Approximate values from a learned model for materials that may not exist (not calculations).

Calculations on amorphous As88Sr12 oxide with an ML model of a learned potential yield a density of 3.71 g/cm³.